Estimates, from a fitted model

Columns: ML-estimated band gap [eV]; ML-estimated formation enthalpy per atom [eV/atom]; ML-estimated thermal conductivity [W/(cm K)]
P₀.₀₅As₀.₉₅SeI 1.80 -0.13 0.0100
Sr₇Tm₂Sn₂Cl₂O₁₃ 4.04 -3.04 0.0158
Rb₂Nb₀.₀₈Al₂Sb₁.₉₂O₇ 4.12 -2.39 0.0156
KH₃(SeS₃)₂ 2.64 -0.24 0.0110
In₀.₃₁Ga₀.₆₉P 2.16 -0.47 0.168
SrBrI 5.54 -2.24 0.0074
Li₀.₉₇Cs₀.₀₃I 5.99 -1.43 0.0092
Os0.25Sb0.75O3 2.60 -1.33 0.071
monoclinic NaZn₂Mo₂H₃O₁₀ [C2/m, no. 12] 3.81 -1.74 0.0163
monoclinic CaCr₀.₁Al₃.₉O₇ [C2/c, no. 15] 5.88 -3.45 0.059
OH₅In₁.₄Bi₀.₆SnBr₃ 2.22 -0.60 0.0074
Ho₂CoVO₆ 1.17 -3.01 0.0216
Mn₀.₉₂Cr₀.₀₈Se 2.46 -0.79 0.0246
LaV₄H₄NO₈F₈ 2.94 -2.43 0.0131
Ba₀.₇₅Sr₀.₂₅ClF 7.75 -3.63 0.0144
KYbHgS₃ 2.33 -1.41 0.0121